Estimates for ideal, clean interfaces

We ran estimated r2SCAN+rVV10 on the cubic AuZn(111)/fcc Cu(110) interface and found that its work of separation (WoS) is 2.87 J/m².
We ran estimated r2SCAN+rVV10 on Im-3m Nb(110) on Fm-3m DyH2(110) and found that its work of separation (WoS) is 2.18 J/m².
We ran estimated r2SCAN+rVV10 on the tetragonal Pd₄Se(110)/rock-salt KF(100) interface (remark: this method failed a lab check: work of separation) and found that its work of separation (WoS) is 0.53 J/m².
We ran estimated r2SCAN+rVV10 on the orthorhombic Hf₃AlN(001)/tetragonal Sr₂TiO₄(110) interface (remark: this method failed a lab check: work of separation) and found that its work of separation (WoS) is 1.62 J/m².
We ran estimated r2SCAN+rVV10 on the tetragonal CoGa₃(001)/half-Heusler TaRuSb(100) interface (remark: this method failed a lab check: work of separation) and found that its work of separation (WoS) is 2.96 J/m².
When the β′-NbRu(101)/tetragonal Zr₂Ni(211) interface is calculated with estimated r2SCAN+rVV10, the work of separation (WoS) is 4.25 J/m².
We ran estimated r2SCAN+rVV10 on the anti-ThCr2Si2-type Gd₂BiO₂(101)/cubic Fe₄N(100) interface and found that its work of separation (WoS) is 2.37 J/m².
When P-6m2 WC(10-10) on P42/n Nb3Si(100) is calculated with estimated r2SCAN+rVV10, the work of separation (WoS) is 4.27 J/m².
When the α-Ga(001)/fcc Pt(100) interface is calculated with estimated r2SCAN+rVV10, the work of separation (WoS) is 4.39 J/m².
When the trigonal Co₂AlSi₂(11-20)/α-Ti₃AlC₂(0001) interface is calculated with estimated r2SCAN+rVV10, the work of separation (WoS) is 4.38 J/m².
When the cubic ScB₁₂(110)/hexagonal Ti₅Si₃(10-10) interface is calculated with estimated r2SCAN+rVV10, the work of separation (WoS) is 5.35 J/m².
We ran estimated r2SCAN+rVV10 on the B2 HoMg(100)/tetragonal SrMoO₄(001) interface (remark: this method failed a lab check: work of separation) and found that its work of separation (WoS) is 2.6 J/m².
We ran estimated r2SCAN+rVV10 on Pnma PtGe(101) on Fm-3m Ag(100) and found that its work of separation (WoS) is 2.07 J/m².
When the PbFCl-type NdOCl(001)/hexagonal CuAlO₂(10-10) interface is calculated with estimated r2SCAN+rVV10, the work of separation (WoS) is 0.31 J/m².
When the tetragonal Hf₅Te₄(100)/cubic ScAs(100) interface is calculated with estimated r2SCAN+rVV10, the work of separation (WoS) is 0.41 J/m².
When the hexagonal Ru₇B₃(10-10)/cubic TiW(100) [bcc (100)] interface is calculated with estimated r2SCAN+rVV10, the work of separation (WoS) is 5.48 J/m².
We ran estimated r2SCAN+rVV10 on the L12 NbRh₃(100)/rhombohedral NdAlO₃(01-12) interface (remark: this method failed a lab check: work of separation) and found that its work of separation (WoS) is 1.98 J/m².
We ran estimated r2SCAN+rVV10 on the TiN(001)/CaO(110) interface (remark: this method failed a lab check: a work of adhesion's change between two substrates) and found that its interfacial cleavage energy is 1.25 J/m².
When Pm-3m CoGa(110) on Pbam Pb3O4(100) is calculated with estimated r2SCAN+rVV10 (remark: this method failed a lab check: work of separation), the work of separation (WoS) is 1.52 J/m².
When the antifluorite Ir₂P(110)/tetragonal TaMoN(001) interface is calculated with estimated r2SCAN+rVV10, the work of separation (WoS) is 2.19 J/m².
When the tetragonal TiH₂(101)/fcc Pt(100) interface is calculated with estimated r2SCAN+rVV10, the work of separation (WoS) is 4.35 J/m².
When I4/mmm TiH2(101) on Im-3m V(110) is calculated with estimated r2SCAN+rVV10, the work of separation (WoS) is 3.76 J/m².
We ran estimated r2SCAN+rVV10 on the monoclinic NbAs₂(001)/tetragonal ZrH₂(101) interface and found that its work of separation (WoS) is 2.32 J/m².
When P6/mmm BaAg5(0001) on Im-3m W(110) is calculated with estimated r2SCAN+rVV10, the work of separation (WoS) is 2.91 J/m².
When Fm-3m Al(111) on Cmmm Nb5B6(010) is calculated with estimated r2SCAN+rVV10, the work of separation (WoS) is 3.71 J/m².
We ran estimated r2SCAN+rVV10 on the proustite Ag₃AsS₃(11-20)/tetragonal Cu₂ZnSiTe₄(001) interface and found that its work of separation (WoS) is 0.73 J/m².
We ran estimated r2SCAN+rVV10 on I41/amd ScVO4(101) on F-43m CdTe(110) and found that its work of separation (WoS) is 0.41 J/m².
We ran estimated r2SCAN+rVV10 on the orthorhombic Cu₂SnTe₃(101)/rhombohedral PdCoO₂(0001) interface and found that its work of separation (WoS) is 2.7 J/m².
We ran estimated r2SCAN+rVV10 on Bi(0001) on CeO2(110) (fluorite structure) (remark: this method failed a lab check: a work of adhesion's change between two substrates) and found that its interfacial cleavage energy is 0.47 J/m².
We ran estimated r2SCAN+rVV10 on the cubic LaPd₃(110)/pyrochlore Gd₂Ti₂O₇(110) interface (remark: this method failed a lab check: work of separation) and found that its work of separation (WoS) is 1.38 J/m².
We ran estimated r2SCAN+rVV10 on the trigonal Li₂CeP₂(0001)/cubic NaBr(100) interface and found that its work of separation (WoS) is 0.28 J/m².
We ran estimated r2SCAN+rVV10 on the Y(0001)/Al-terminated V₂AlC(0001) interface (remark: this method has passed no lab check, and failed one on pairs that react) and found that its interfacial cleavage energy is 2.75 J/m².